Estimates, from a fitted model

Each compound, then its ML-estimated Debye characteristic temperature [K]
SrZnAsF, 323
CrLaSSeO, 302
Sr2LaO4, 366
cubic YSi3 (space group Pm-3m), 413
Lu0.42Sc0.58MnSi, 404
Ga3Ge2Te6, 188
Tb7B3, 218
HfPd1.88Pt0.12In, 230
Ho0.5684Y0.0116V0.36Se2, 206
HfSiRe2C, 338
Ge0.99Se0.01, 349
CaSiHgSe4, 193
O(AgGe)2, 215
Ce5Fe3Al2, 193
Cr1.03Fe0.97As, 387
ErAl4TlCu2S10, 287
tribarium diantimonide (Ba3Sb2), 158
Na2Y8O13, 483
GeTe0.99S0.01, 212
VTiNbGa3, 424
AuNi2La2, 182
CeGaCu4, 285
SiFeSb3, 319
LuKO2, 391
Zr3Ge7, 415
CuSr2SeO6, 371
PbHfS2, 168
Sr2CuTe0.93W0.07O6, 391
FeMnBaAs2, 269
Cu3Ni0.8GePt3.2, 273
tetragonal Ni2MnSr2As2O2 (space group I4/mmm), 255
Nb3Br, 329